Machine-learning estimates, not calculations

Task: estimate the ML-estimated HSE06 result for the Bi-on-Si substitution and Ag substituting for Si side by side in Si-I (remark: shallow levels aren't counted).
Answer: ε(0/-1) − E_V 0.74 eV

Q: What does ML-predicted HSE06 give for the first-neighbour pair formed by a vacancy left by a missing O atom and a single Na interstitial in bixbyite In2O3 (Ia-3)?
A: The energy lowering upon pairing, v_O(+2) + Na_i(+1) → v_O–Na_i(+3) is -0.65 eV.

Task: estimate the ML-estimated HSE06 result for the Sc-on-Al substitution in the first coordination shell of Fe at a site normally held by Al in rhombohedral perovskite LaAlO3 (remark: shallow levels aren't counted).
Answer: +3/+2 level below the conduction band minimum 5.3 eV

Q: What does ML-HSE06 give for the Sc_Zn-H_i pair in InGaZnO4 (P2/m) (an ordered alloy)?
A: The fixed-charge binding energy for Sc_Zn(+1) + H_i(+1) → Sc_Zn–H_i(+2) is -0.22 eV.

Q: What does ML-HSE06 give for the C_Te-Ta_Zn pair in ZnTe (F-43m) (remark: shallow levels aren't counted)?
A: The depth of the +1/-1 level below the CBM is 2.16 eV.

Task: estimate the ML-estimated r2SCAN result for Y on the C site paired with a C vacancy with charge +3 in 4H-SiC.
Answer: diffusion barrier 5.03 eV

Q: What does surrogate HSE06 give for Al substituting for C and an interstitial N atom side by side in C (Fd-3m)?
A: The charge-conserving binding energy for Al_C(-1) + N_i(-1) → Al_C–N_i(-2) is -0.14 eV.

Q: What does ML-HSE06 give for the Cl_N-V_Al complex in wurtzite AlN (P63mc)?
A: The neutral binding energy is 9.5 eV.

Q: What does ML-predicted HSE06 give for the first-neighbour pair formed by C occupying one Hf site and substitutional Ca on the Hf site in m-HfO2?
A: The binding energy (positive if they attract) (C_Hf(-4) + Ca_Hf(-2) → C_Hf–Ca_Hf(-6)) is -1.1 eV.

Task: estimate the surrogate HSE06 result for Nb replacing a B atom beside B replacing a N atom in h-BN (remark: shallow levels aren't counted).
Answer: -1/-2 charge-state transition energy above the VBM 5.12 eV

Task: estimate the estimated r2SCAN result for diffusing Ga interstitials [+3] in BeO (P63mc) (wurtzite).
Answer: kinetic barrier to long-range diffusion 1.43 eV

Q: What does ML-estimated r2SCAN give for Sb on interstitial sites, q = +3 in MoS2 (bulk 2H)?
A: The migration barrier is 1.47 eV.

Q: What does surrogate HSE06 give for the Mg_Si-Cu_i complex in α-quartz SiO2?
A: The pair binding energy (Mg_Si(0) + Cu_i(+2) → Mg_Si–Cu_i(+2)) is 1.98 eV.

Task: estimate the ML-predicted HSE06 result for a vacancy left by a missing As atom with Ti substituting for B as its nearest neighbour in zinc-blende BAs.
Answer: binding energy (Fermi level at mid-gap) 2.56 eV

Task: estimate the estimated HSE06 result for N occupying one As site paired with the Re-on-Al substitution at nearest-neighbour distance in zinc-blende AlAs (F-43m) (remark: shallow levels aren't counted).
Answer: thermodynamic 0/-1 level above the valence band 1.82 eV

Task: estimate the surrogate HSE06 result for a nearest-neighbor pair of magnesium in place of one scandium atom and carbon replacing an oxygen atom in bixbyite Sc2O3.
Answer: binding energy (positive if they attract) (C_O(-1) + Mg_Sc(-1) → C_O–Mg_Sc(-2)) -0.34 eV

Q: What does ML-predicted HSE06 give for a nearest-neighbor pair of substitutional cadmium on the silicon sublattice and bromine in place of one oxygen atom in zircon-type HfSiO4 (remark: shallow levels aren't counted)?
A: The distance of the -1/-3 level below the conduction band is 0.71 eV.

Q: What does ML-estimated HSE06 give for a complex of As on the La site and interstitial O in hexagonal La2O3?
A: The binding energy of the +4 complex is -0.24 eV.

Q: What does ML-HSE06 give for the As_S-Li_i pair in 2H-WS2 (P63/mmc)?
A: The binding energy (positive if they attract) (between neutral defects) is 1.85 eV.

Q: What does ML-HSE06 give for one P atom in place of a host N atom immediately neighbouring the Ag_Ga substitutional defect in wurtzite GaN (P63mc)?
A: The binding energy (positive if they attract) (Ag_Ga(0) + P_N(0) → Ag_Ga–P_N(0)) is 1.04 eV.

Q: What does ML-r2SCAN give for Sb interstitial in the +3 charge state in Y3Al5O12 (garnet)?
A: The migration barrier is 1.35 eV.

Q: What does ML-predicted HSE06 give for an indium vacancy beside arsenic substituting for phosphorus in zinc-blende InP?
A: The E_B (neutral) is 0.6 eV.

Task: estimate the ML-predicted HSE06 result for N occupying one O site in the first coordination shell of C on the O sublattice in wurtzite ZnO (P63mc).
Answer: equilibrium binding energy at mid-gap 1.73 eV

Task: estimate the surrogate HSE06 result for the +3 state of interstitially diffusing Co in ZrO2 (P42/nmc) (tetragonal).
Answer: migration barrier 2.64 eV